amorphous Si$_{0.84}$Zr$_{0.16}$O$_{2}$ | ML-r²SCAN (remark: a learned potential made the glass) | ε(0): 5.0